Estimates, from a fitted model

Columns: ML-estimated band gap energy [eV]; ML-estimated Debye temperature [K]; ML-estimated high-frequency dielectric constant; ML-estimated volume per atom [Å^3]
Ta2Fe3O8 is 2.15 406 4.56 11.30
KCeSiSe4 is 2.32 188 4.71 28.7
Ba2Sn0.23Ge0.77O4 is 4.45 322 3.48 17.05
InP2HSe4 is 2.08 175 7.1 24.0
LiCs2CuSe4 is 1.27 155 4.97 31.1
Cs0.5K1.5CdI4 (space group P21/m) is 3.56 101 3.35 44.3
Sr3Ta2NiO9 is 3.94 442 4.23 12.65
Hf0.9Ti0.1Se2 is 0.86 194 9.7 24.5